A fitted model's guesses for possibly hypothetical materials (not first-principles results):

Pt4SnSb12 (space group Im-3, cubic) by ML-r2SCAN+rVV10 -> interband ε2 (3 eV) 20.0
CeFeCo (space group Imma) by ML-r2SCAN -> interband ε2 (3 eV) 20.9
FeCuAl11 (space group C2/m, monoclinic) by ML-r2SCAN -> interband ε2 (3 eV) 20.9
LaCaGe2 (space group Pnma, orthorhombic) by ML-r2SCAN -> interband ε2 (3 eV) 14.6
MgPdPtSn2 (space group I-4m2, tetragonal) by ML-r2SCAN -> interband ε2 (3 eV) 9.7
Zr2CuZn6 (space group P-3m1, trigonal) by ML-r2SCAN -> interband ε2 (3 eV) 12.4
TaNi9Sb2 (space group Pmmn, orthorhombic) by ML-r2SCAN -> interband ε2 (3 eV) 14.9
Pd6SnSbTe (space group I4mm, tetragonal) by ML-r2SCAN -> interband ε2 (3 eV) 8.5
Ta4Ni4Si7 (space group I4/mmm, tetragonal) by ML-r2SCAN -> interband ε2 (3 eV) 15.3
Ca9Hf2Zn2Ga2Pd (space group P4/mmm, tetragonal) by ML-r2SCAN -> interband ε2 (3 eV) 6.11
ScZrIn (space group P4/nmm, tetragonal) by ML-r2SCAN -> interband ε2 (3 eV) 12.3
Ba4Cu (space group I4/mmm) by ML-r2SCAN+rVV10 -> interband ε2 (3 eV) 4.70